Estimates, from a fitted model

Columns: ML-estimated lattice constant a [Angstrom]; ML-estimated highest phonon frequency ω_max [cm-1]; ML-estimated Debye temperature Θ_D [K]; ML-estimated polycrystalline shear modulus [GPa]
SrCrSiF (space group P3m1): 3.96, 408, 360, 41
Sr₈Bi₄H₂O (space group I4/mmm, No. 139): 4.91, 528, 200, 24
GaNi0.8Co1.2Sn4 (space group R-3m): 4.57, 250, 280, 47
Ag₀.₈₉Si₂.₄₉₆Sn₀.₁₀₄P₂.₅ (space group F4̄3m, No. 216): 8.1, 552, 380, 38
ErSi₉Ni₃ (space group R32, No. 155): 6.4, 440, 550, 80
DyNi4As4 (space group I41/acd): 8.9, 287, 320, 53
RbMnFeF6 (space group Fd-3m): 10.0, 585, 320, 24
CdAg₂GeSe₄ (space group I4̄2m, No. 121): 5.94, 277, 180, 15
FeHf₀.₀₅Ti₀.₉₅TaO₆ (space group P4₂/mnm, No. 136): 4.58, 863, 550, 90
Nd₈C₃BrO₂₅ (space group P6₃, No. 173): 9.6, 1485, 350, 35
Be₂P₄SnSi (space group I4̄, No. 82): 5.32, 616, 510, 59
Pr₂BaZnSe₅ (space group I4/mcm, No. 140): 8.5, 245, 230, 28
Zr₂CO (space group P6₃/mmc, No. 194): 3.28, 608, 580, 120
BaMg₂FeH₈ (space group P3̄m1, No. 164): 4.78, 1787, 450, 35
Ti₀.₈Cr₀.₂B₂ (space group P6/mmm, No. 191): 3.35, 913, 1100, 240
Sc₂Ir₂₁B₆ (space group Fm3̄m, No. 225): 10.5, 522, 310, 130